Neural-network predictions for real and hypothetical materials:

| Formula | Method | Remark | Work of separation per unit area [J/m^2] |
|---|---|---|---|
| tetragonal PbTiO3 (210)/TiO2 (112) [I41/amd] interface | ML-r2SCAN+rVV10 | this method failed a lab check | 1.41 |
| emplectite BiCuS2 (100)/tetragonal AgAlS2 (110) interface | ML-r2SCAN+rVV10 | this method failed a lab check | 0.63 |
| rhombohedral BaTiO3 (11-20)/cubic C (111) interface | ML-r2SCAN+rVV10 | this method failed a lab check | 2.72 |
| cubic LaMg (100)/tetragonal Ga2AsP (100) [zincblende (110)] interface | ML-r2SCAN+rVV10 | this method failed a lab check | 2.28 |
| Pnma CaZrO3(100) on Cmcm TiSi2(010) | ML-r2SCAN+rVV10 | this method failed a lab check | 1.97 |
| cubic RuSi (110)/hexagonal Ru (0001) interface, fit 2 | ML-r2SCAN+rVV10 | this method failed a lab check | 4.82 |
| trigonal Ag2BaS2 (0001)/tetragonal CuGaS2 (101) interface | ML-r2SCAN+rVV10 | this method failed a lab check | 0.69 |
| orthorhombic PbZrO3 (001)/cubic CdSe (110) interface | ML-r2SCAN+rVV10 | this method failed a lab check | 0.68 |
| AlB2-type ThNi2 (0001)/tetragonal Zr3GeO8 (001) interface | ML-r2SCAN+rVV10 | this method failed a lab check | 2.12 |
| tetragonal CoSn2 (101)/tetragonal TlInSe2 (211) interface | ML-r2SCAN+rVV10 | this method failed a lab check | 0.61 |
| tetragonal MgF2 (110)/tetragonal Si3Ge (112) [diamond structure (110)] interface | ML-r2SCAN+rVV10 | this method failed a lab check | 0.58 |
| L10 NbIr (110)/tetragonal SrNb4O6 (001) interface | ML-r2SCAN+rVV10 | this method failed a lab check | 2.33 |
| rhombohedral Ti8C5 (01-12)/P2Te3 (100) [C2/m] interface | ML-r2SCAN+rVV10 | this method failed a lab check | 2.19 |
| cubic SrS (100)/orthorhombic BaMgF4 (010) interface | ML-r2SCAN+rVV10 | this method failed a lab check | 0.52 |
| cubic Laves phase NdPt2 (100)/tetragonal Ba3In2O6 (001) interface | ML-r2SCAN+rVV10 | this method failed a lab check | 2.02 |
| tetragonal CuAlSe2 (110)/rhombohedral YOF (01-12) interface, fit 2 | ML-r2SCAN+rVV10 | this method failed a lab check | 0.97 |